Machine-learning estimates, not calculations

ML-predicted HSE06 run on cubic Y2O3 [Ia-3], Ba_Y-C_O pair (remark: shallow levels aren't counted) finished: transition level for -1/-2 relative to the VBM = 3.99 eV